Estimates, from a fitted model

ML-estimated volume per atom [Å^3]:
CeAuSi = 22.2
PtRbI3 = 38.4
K5CoHO4 = 18.48
OsO9 = 15.30
Fe4C13Se4O12 = 17.79
ZrErGe = 22.3
CrAgCs2F6 = 17.37
Nb2LaBrO9 = 14.65
ScGe2Rh = 16.57
Sc3BGe [Pm-3m] = 17.98
YP3H3O12 = 12.06
KTb2Ag3S5 = 22.8
FeCa2BrO3 = 15.35
triclinic Ag7Al3Se8 [P-1] = 23.4
Bi5MgHo3 = 28.1
monoclinic Bi3Cd4YO10 [Cm] = 15.24